## BiGeSeS glass (atomic ratio Bi:Ge:Se:S = 15:14:34:37)
ML-r2SCAN+rVV10 results
remark: a learned potential made the glass
density ρ: 4.1 g cm⁻³

## crystalline Ag3Mo on amorphous Al2O3
ML-r²SCAN results
remark: a learned potential made the glass; this method failed a lab check
metal gate effective work function: 4.3 eV

## Li7TaO6 in P4/mmm, at 300 K
ML-r²SCAN results
κ_lat without phonon-isotope scattering: 5 W/(m·K)

## Hf2V2C3 in C2/m
ML-r²SCAN results
plasma frequency: 3.4 eV

## HfO2 (110) (Fm-3m)/HfS3 (001) (P21/m)
ML-r2SCAN+rVV10 with HSE06 band edges results
Ev(HfO2) - Ev(HfS3): 0.5 eV

## Sc9Co4Ga2B in P4/mmm, V_Sc×, Sc-rich
ML-r²SCAN results
formation enthalpy: 1.5 eV

## BaSr7 in Fm-3m, (211) surface
ML-r²SCAN results
vacuum work function: 2.5 eV

## amorphous SiO2/HfO2 with an oxide layer of 75% Eu and 25% Rb
ML-r²SCAN results
remark: a learned potential made the glass; this method failed a lab check; the HfO2 is largely crystalline
change in threshold voltage: -0.85 V

## amorphous Al45La37Sb18 oxide
ML-r2SCAN+rVV10 results
remark: a learned potential made the glass
energy of formation ΔEf: -3.1 eV atom⁻¹

## InAs1−xPx (x = 0.5)/InP, (001) orientation, at the in-plane lattice constant of GaSb
ML-HSE06 + spin-orbit coupling results
remark: this method failed a lab check
Ev(InAs0.5P0.5) - Ev(InP): 0.1 eV

## Ru on a CdS (0001) substrate
ML-r²SCAN results
interface energy E_int: 1.2 J m⁻²

## LaAlO3/La0.5Bi0.5Sc0.5Lu0.5O3 on PbHf0.25Sn0.75O3(001)
an ML model of a dielectric-dependent hybrid + spin-orbit coupling results
remark: this method failed a lab check
Ec(La0.5Bi0.5Sc0.5Lu0.5O3) - Ec(LaAlO3): -0.5 eV

## LiPS in Pnma
ML-r²SCAN results
static dielectric constant: 9

## Zr–W–Al–O glass (16.1 at.% Zr, 11.6 at.% W, 2.1 at.% Al and 70.2 at.% O)
ML-r²SCAN results
remark: a learned potential made the glass
static dielectric constant: 15

## SrSc3As3 in Cmcm
ML-PBEsol results
estimated electronic band gap: 0.0 eV

## Fr2KTaS4 in I-42m
ML-r2SCAN+rVV10 results
effective hole mass: 2.2 mₑ

## NpAsS in P21/m
ML-r²SCAN results
ΔEf: -1.5 eV atom⁻¹

## RbNdSe2 (10-11) (R-3m)/TlErS2 (0001) (R-3m) stack
ML-r2SCAN+rVV10 results
remark: this method failed a lab check
work of separation per unit area: 0.4 J m⁻²

## Mg (0001) (P63/mmc)/BaSnO3 (100) (Pm-3m) stack
ML-r2SCAN+rVV10 results
remark: this method failed a lab check
work of separation per unit area: 2.4 J m⁻²

## InxGa1−xAs (x = 0.375)/In0.25Ga0.75As0.4375P0.5625, (001) orientation, at the in-plane lattice constant of GaAs
ML-HSE06 + spin-orbit coupling results
remark: this method failed a lab check
Ec(In0.25Ga0.75As0.4375P0.5625) - Ec(In0.375Ga0.625As): 0.4 eV

## FeRhAs in P4/nmm
ML-r2SCAN, from the Fermi surface results
average unscreened plasma frequency: 2.5 eV

## F-43m AlSb(110) on Pbcn Rh2O3(010)
ML-r2SCAN+rVV10 with HSE06 band edges results
Ev(AlSb) - Ev(Rh2O3): 1.2 eV

## KNbO3/NaxAg1−xTaO3 (x = 0.5), (001) orientation, at the in-plane lattice constant of PbTiO3
an ML model of a dielectric-dependent hybrid + spin-orbit coupling results
remark: this method failed a lab check
Ev(KNbO3) - Ev(Na0.5Ag0.5TaO3): -0.4 eV

## Li4MgZnAg7 in P4/mmm
ML-r²SCAN results
elastic shear modulus: 20 GPa